Predictions of a model fitted to DFT for materials that may not exist.

crystal; symmetry; system; theory; surface energy per unit area [J/m2]
Cu2HgSnTe2O2; Fmm2; (001) slab; ML-r²SCAN+rVV10; 0.38